ML estimates for known or invented materials (not simulated directly).

| crystal | space group | system | functional | remark | result |
|---|---|---|---|---|---|
| ScPd9Bi2(100) slab | P4/mmm, tetragonal | - | ML-r²SCAN | - | work function 4.35 eV |
| VPdPt(130) slab | Imm2, orthorhombic | - | ML-r²SCAN | - | work function 4.70 eV |
| a-Si0.46Zr0.28Ga0.26O1.87 | - | - | ML-r2SCAN+rVV10 | a learned potential made the glass | formation energy -2.90 eV/atom |
| GdCuSi3 | I4mm | (103) surface | ML-r²SCAN | - | work function 4.13 eV |
| GdAsO3(010) slab | C2/c, monoclinic | - | ML-r²SCAN | - | surface energy 0.51 J/m2 |
| Zr4RhIr | I422 | - | ML-r²SCAN | - | plasma frequency 2.92 eV |
| KTa0.25Nb0.75O3/PbHf0.25Sn0.75O3, coherently strained to (001)-oriented KTa0.5Sb0.5O3 | - | - | an ML model of a dielectric-dependent hybrid+SOC | this method failed a lab check | hole barrier from the first layer into the second -0.54 eV |
| K16SnSi7Se8S16 | Cm | - | ML-HSE06 | - | estimated band gap 3.24 eV |